Predictions of a model fitted to DFT for possibly hypothetical materials (not simulated directly).

| formula | functional | specific interface energy γ<sub>i</sub> [J/m²] |
|---|---|---|
| Gd<sub>3</sub>Si<sub>5</sub>/α-Ga<sub>2</sub>O<sub>3</sub>(11-20) interface | ML-r2SCAN | -3.78 |
| MgAg/InGaP<sub>2</sub>(001) interface | ML-r2SCAN | 0.29 |
| NbPtSi on 3C-SiC(001) | ML-r2SCAN | 1.83 |
| AuZn/BeTe(110) interface | ML-r2SCAN | 0.70 |
| Pd3P on Ge(001) | ML-r2SCAN | 0.39 |
| ScB12 on InGaAs2(110) | ML-r2SCAN | 1.65 |
| VSn2 on GaP(110) | ML-r2SCAN | 0.87 |
| PtSn<sub>2</sub>/Si(001) interface, with Au segregated at the interface | ML-r2SCAN | 0.68 |
| Nb<sub>3</sub>Ir/InGaP<sub>2</sub>(001) interface | ML-r2SCAN | 0.32 |
| Ni<sub>3</sub>Si/CdS(000-1) interface | ML-r2SCAN | 1.18 |
| Ta<sub>2</sub>Co/CdS(0001) interface | ML-r2SCAN | 0.17 |
| La<sub>2</sub>Sb/ZnTe(001) interface | ML-r2SCAN | -1.42 |
| Cu3Sb on Si(001), with segregated Se | ML-r2SCAN | 0.50 |
| IrTe2 on 3C-SiC(110) | ML-r2SCAN | 1.88 |
| Hf<sub>2</sub>Ga<sub>3</sub>/3C-SiC(110) interface | ML-r2SCAN | 2.11 |
| Nb<sub>3</sub>Pb/Ga<sub>2</sub>AsSb(001) interface | ML-r2SCAN | 0.37 |